| Crystal | Theory | Remark | Effective work function [eV] |
|---|---|---|---|
| amorphous HfSiO₄–crystalline MoN interface, with 4.5 O/nm² at the interface | ML-r²SCAN | a learned potential made the glass; this method failed a lab check | 5.39 |